compound; space group; case; theory; remark; result
crystalline HfSc on amorphous ZrO2 with 7 O/nm² between them; -; -; ML-DFT (r2SCAN); a learned potential made the glass; unrelaxed Wad 3.86 J m⁻²
GeTe2; I4/mcm; (110) surface; ML-r2SCAN+rVV10; -; E_surf 0.24 J m⁻²
SrSiS3; P21/c, #14; (100) surface plane; an ML model of the study of adsorption in HSE06 (starting from r2SCAN's structures); -; HSE06 adsorption energy of F 0.77 eV
BaSr3CdZn3Sn19; R3m, #160; -; ML-r2SCAN+rVV10; -; compression modulus 43.9 GPa
Hf2NbPH2O10; C2/m, #12; -; ML-r2SCAN+U; -; E_f -2.83 eV atom⁻¹
YSb3Se4; P-1; (10-2) surface; ML-DFT (r2SCAN); -; VBM depth below vacuum 5.04 eV
TiS3 monolayer/Rh(111) interface; -; -; ML-r2SCAN+rVV10; -; work per unit area to rigidly separate the interface 2.44 J m⁻²
TlHCl2; I4/mcm, #140; -; ML-r2SCAN+rVV10; -; hole eff. mass 0.64 mₑ
Al2SiO5; Pnnm; interstitial Si; ML-r2SCAN with HSE06 band edges; further charges may be stable; (+1/0) thermodynamic transition level above the valence band edge 4.87 eV
Yb2MgReO6; P21/c; (111) surface; ML-DFT (r2SCAN); -; E_surf 1.50 J m⁻²
lithium hydrazinium fluoroberyllate; Pna21, #33; -; ML-r2SCAN+rVV10; -; compression modulus 28.6 GPa
β-AlxIn1−xGaO3 (x = 0.5)/β-(AlxGa1−x)2O3 (x = 0.125) heterojunction, coherently strained to (001)-oriented β-Al0.25In0.25Ga1.5O3; -; -; an ML model of a dielectric-dependent hybrid + SOC; this method failed a lab check; valence-band edge of β-Al0.5In0.5GaO3 above that of β-Al0.25Ga1.75O3 0.16 eV